Estimated by a model fitted to DFT

We ran estimated r2SCAN+rVV10 on rhombohedral SrZrN2(10-14) on orthorhombic CaSO4(010) and found that its work of separation (WoS) is 0.64 J m⁻².

When tetragonal YSi2(103) on hexagonal Mg(0001) is calculated with estimated r2SCAN+rVV10, the work of separation (WoS) is 1.37 J m⁻².

When hexagonal LaCu2(0001) on ε-GaSe(0001) is calculated with estimated r2SCAN+rVV10 (remark: this method failed a lab check: work of separation), the work of separation (WoS) is 0.83 J m⁻².

When hexagonal GaN(10-10) on rhombohedral InF3(10-14) is calculated with estimated r2SCAN+rVV10, the work of separation (WoS) is 2.19 J m⁻².

We ran estimated r2SCAN+rVV10 on rhombohedral RbLaO2(0001) on cubic Cs2TeBr6(111) and found that its work of separation (WoS) is 0.29 J m⁻².

When orthorhombic Ru5Si3(010) on hexagonal WC(10-11) is calculated with estimated r2SCAN+rVV10, the work of separation (WoS) is 4.86 J m⁻².

When hcp Lu(0001) on scheelite-type CaZnF4(101) is calculated with estimated r2SCAN+rVV10 (remark: this method failed a lab check: work of separation), the work of separation (WoS) is 3.23 J m⁻².

We ran estimated r2SCAN+rVV10 on hexagonal Be(10-11) on antiperovskite Ti3InN(100) and found that its work of separation (WoS) is 3.11 J m⁻².